Bi(Ge) in monoclinic GeS2O6 (P21/c) was studied in ML-HSE06 hybrid DFT (remark: further charges may be stable), where its (+1/0) donor level above the valence band equals 1.87 eV.
Within ML-HSE06 hybrid DFT, a vanadium dopant on a Pd site in monoclinic PdCs2Te2 (C2/m) (remark: further charges may be stable) is found to have a (+1/0) donor level above the valence band of 0.53 eV.
Br on Se's site in ZrSe3 (P21/m) was studied in ML-r²SCAN+rVV10 with HSE06 band edges (remark: further charges may be stable), where its (+1/0) donor level above the valence band equals 1.00 eV.
Within ML-r²SCAN with HSE06 band edges, Be(V) in monoclinic V2BeO6 (C2/m) (remark: further charges may be stable) is found to have a (+1/0) donor level above the valence band of 1.37 eV.
F vacancy in SrZnAsF (P4/nmm) was studied in ML-DD-RSH-CAM (remark: further charges may be stable), where its (+1/0) donor level above the valence band equals 1.72 eV.
Al(Zn) in orthorhombic ZnCu2GeTe2S2 (Pmn21) was studied in ML-HSE06 hybrid DFT (remark: further charges may be stable), where its (+1/0) donor level above the valence band equals 0.98 eV.
Within ML-HSE06 hybrid DFT, Li(i) in orthorhombic CdBeSe2 (Pna21) (remark: further charges may be stable) is found to have a (+1/0) donor level above the valence band of 2.83 eV.
Within ML-r²SCAN with HSE06 band edges, Zr(O) in orthorhombic Sr2O4 (Cmcm) (remark: further charges may be stable) is found to have a (+1/0) donor level above the valence band of 1.89 eV.